RbAg2Au3 (space group P6/mmm, no. 191) was studied in ML-DFT-r2SCAN, where its incompressibility equals 73 GPa.
Ta2Mn4Fe2Co2Si7 (space group P1, no. 1) was studied in ML-DFT-r2SCAN, where its incompressibility equals 187 GPa.
La8Sc2NbIn10 (space group I4132, no. 214) was studied in ML-DFT-r2SCAN, where its incompressibility equals 53 GPa.
Ca2Nb5B6C4 (space group Cmmm, no. 65) was studied in ML-r²SCAN+rVV10, where its incompressibility equals 212 GPa.
Sr4RhZn3 (space group Pmm2, no. 25) was studied in ML-DFT-r2SCAN, where its incompressibility equals 29.1 GPa.
Ti3VSb6Au3 (space group P4/mmm, no. 123) was studied in ML-r²SCAN+rVV10, where its incompressibility equals 101 GPa.
BiScCl6 (space group C2) was studied in ML-r²SCAN+rVV10, where its incompressibility equals 13.2 GPa.
Within ML-DFT-r2SCAN, Ru3Ge2 (space group P63mc, no. 186) is found to have an incompressibility of 226 GPa.
Sr2NpHfS6 (space group P21/c, no. 14) was studied in ML-DFT-r2SCAN, where its incompressibility equals 69 GPa.
TaGa2Ge2 (space group C2, no. 5) was studied in ML-DFT-r2SCAN, where its incompressibility equals 111 GPa.
Ti3V3Re2Si10 (space group P4/mmm, no. 123) was studied in ML-DFT-r2SCAN, where its incompressibility equals 199 GPa.
Within ML-DFT-r2SCAN, HfTaW (space group Imma, no. 74) is found to have an incompressibility of 196 GPa.
Within ML-DFT-r2SCAN, KYbP2O7·2H2O (space group P21/c, no. 14) is found to have an incompressibility of 43.7 GPa.
Within ML-DFT-r2SCAN, V3Ge2Te (space group P63/mmc, no. 194) is found to have an incompressibility of 78 GPa.
Within ML-DFT-r2SCAN, La2ZrNiPt3Au (space group P-1, no. 2) is found to have an incompressibility of 118 GPa.
Within ML-r²SCAN+rVV10, HgZn3Se4 (space group P63mc) is found to have an incompressibility of 64 GPa.